Machine-learning estimates, not calculations

{"formula": "ZnO", "sg": "P63mc", "case": "Si migration by the interstitial mechanism, wurtzite, charge +2", "xc": "ML-r2SCAN", "migration barrier [eV]": 0.99}
{"formula": "zincblende GeSi", "case": "defect pair of a substitutional scandium impurity at the silicon site and a substitutional selenium impurity at the germanium site (Sc_Si–Se_Ge), modeled as an ordered alloy", "xc": "surrogate HSE06", "binding energy Eb (neutral pair from neutral constituents, energy released on pairing) [eV]": 1.93}
{"formula": "anatase titanium dioxide", "case": "defect pair of a substitutional aluminum impurity at the titanium site and interstitial vanadium", "xc": "ML-predicted HSE06", "binding energy Eb (Al_Ti¹⁻ + vanadium_i¹⁺ ⇌ (Al_Ti-vanadium_i)⁰, energy released on pairing) [eV]": 0.36}
{"formula": "2H-WSe2", "sg": "P63/mmc", "case": "Fe on W's site next to interstitial N", "xc": "ML-HSE06", "binding energy Eb (neutral pair from neutral constituents, energy released on pairing) [eV]": 0.83}